## monoclinic BaB2O3(OH)2 in #13, at 300 K
ML-r2SCAN meta-GGA results
phonon thermal conductivity of the isotopically pure crystal: 2.6 W/m·K